# Machine-learning estimates for real and hypothetical materials (not simulated directly)

SrTiO3/BaZrO3 heterojunction, coherently strained to (001)-oriented PrScO3 | an ML model of a dielectric-dependent hybrid with spin–orbit coupling (remark: this method failed a lab check) | conduction band offset of BaZrO3 with respect to SrTiO3 1.23 eV